Estimated by a model fitted to DFT

According to ML-estimated HSE06, the N_O-Sn_Ga complex in β-Ga2O3 (remark: shallow levels aren't counted) has a ε(+1/0) referenced to the valence band edge of 1.69 eV.
At the ML-predicted HSE06 level, Lu occupying one Al site paired with one Hf atom in place of a host Al atom at nearest-neighbour distance in α-Al2O3 (remark: shallow levels aren't counted) shows a thermodynamic charge transition level (+2/+1) from the valence band of 0.1 eV.